A machine-learned model estimated all of the following values to approximate the stated functional; they are not calculations or measurements. Some random noise has been added.

For an interface between Ni2Si and Ge(110) containing an interstitial Sc atom (remark: an idealized interface), the minimum segregation energy (interface minus semiconductor interior, at the most favourable site) at the surrogate r2SCAN level of theory is about -2.6 eV.
For the segregation energy (minimum dopant energy over interface sites minus its energy within the semiconductor) for the NiGe/SiGe(001) interface with the Fe interstitial (remark: an idealized interface), the surrogate r2SCAN value is about -1.95 eV.
If you need the interface segregation energy for an extra H atom between lattice sites at the interface between Sn and SiGe(110) (remark: an idealized interface), surrogate r2SCAN gives -1.3 eV.
If surrogate r2SCAN is used for one In atom in place of a host Si atom at the plane of contact between RhGe and Si(001) (remark: an idealized interface), the resulting interfacial segregation energy (energy at the preferred interface site, taking the semiconductor interior as zero) is about -1.4 eV.
For the interface segregation energy for one Zn atom in an interstitial position placed at the amorphous Al0.6Nd0.4O1.5-on-Si(001) interface (remark: an idealized interface; a learned potential made the glass), the surrogate r2SCAN value is -0.5 eV.
Modelling the In_Si substitutional defect at the interface of TiNi2Ga on Si(111) (remark: an idealized interface) with surrogate r2SCAN, one finds that the segregation energy is -1.2 eV.
Note on the Zn_Si substitutional defect where NbAu2 meets Si(111) (remark: an idealized interface): segregation energy (dopant energy at the best interface site minus that inside the semiconductor) with surrogate r2SCAN is about -1.3 eV.
